Crystal  Symmetry  Method  High-frequency dielectric constant ε$_∞$
BaY$_2$SnSe$_6$  #58  ML-r2SCAN meta-GGA  7.9